Estimates for ideal, clean interfaces

Compound; Method; Remark; Result
Bi(0001) on TeO2(101) (paratellurite structure); ML-r2SCAN+rVV10; this method failed a lab check: a work of adhesion's change between two substrates; reversible work per unit area to separate the interface into two free surfaces 0.27 J/m^2
Pm-3m LaSn3(100) on Fm-3m HfN(100); ML-r2SCAN+rVV10; -; work per unit area to separate the interface into two free surfaces 1.66 J/m^2
UO3(110) [Pm-3m]/BAs(110) [F-43m] stack; ML-r2SCAN+rVV10; -; work per unit area to separate the interface into two free surfaces 1.41 J/m^2
CuAl2(110) [I4/mcm]/SbI3(01-12) [R-3] stack; ML-r2SCAN+rVV10; this method failed a lab check: work of separation; work per unit area to separate the interface into two free surfaces 0.81 J/m^2
Mo3B2(201) [P4/mbm]/FeNi3(110) [Pm-3m] stack; ML-r2SCAN+rVV10; -; work per unit area to separate the interface into two free surfaces 4.77 J/m^2
Nb3Si2(100) [P4/mbm]/HgCdTe2(100) [P-4m2] [zincblende (110)] stack; ML-r2SCAN+rVV10; this method failed a lab check: work of separation; work per unit area to separate the interface into two free surfaces 2.02 J/m^2
Pd7Se4(100) [P2_12_12]/ZrB12(100) [Fm-3m] stack; ML-r2SCAN+rVV10; -; work per unit area to separate the interface into two free surfaces 3.13 J/m^2
DyH2(110) [Fm-3m]/BaWO4(101) [I4_1/a] stack; ML-r2SCAN+rVV10; this method failed a lab check: work of separation; work per unit area to separate the interface into two free surfaces 0.82 J/m^2
ZrTe2(0001) [P-3m1]/SrZnF4(112) [I4_1/a] stack; ML-r2SCAN+rVV10; this method failed a lab check: work of separation; work per unit area to separate the interface into two free surfaces 0.29 J/m^2
Mo(110)–RuB2(110) interface; ML-r2SCAN+rVV10; this method has passed no lab check, and failed one on pairs that react; reversible work per unit area to separate the interface into two free surfaces 5.01 J/m^2
YSe(100) [Fm-3m]/Pt3Si(11-1) [C2/m] stack; ML-r2SCAN+rVV10; -; work per unit area to separate the interface into two free surfaces 2.63 J/m^2
TiGa3(101) [I4/mmm]/BeSiN2(010) [Pna2_1] stack; ML-r2SCAN+rVV10; this method failed a lab check: work of separation; work per unit area to separate the interface into two free surfaces 1.83 J/m^2
InSe(0001) [P6_3/mmc]/AgLaOS(001) [P4/nmm] stack; ML-r2SCAN+rVV10; -; work per unit area to separate the interface into two free surfaces 0.59 J/m^2
Ta2C(0001) [P-3m1]/LaRh2(110) [Fd-3m] stack; ML-r2SCAN+rVV10; -; work per unit area to separate the interface into two free surfaces 4.6 J/m^2
Cs(100) [Im-3m]/PdCu3(111) [Pm-3m] stack; ML-r2SCAN+rVV10; -; work per unit area to separate the interface into two free surfaces 1.17 J/m^2
YAlO3(001) [Pnma]/Sr2GeSe4(100) [Ama2] stack; ML-r2SCAN+rVV10; -; work per unit area to separate the interface into two free surfaces 0.74 J/m^2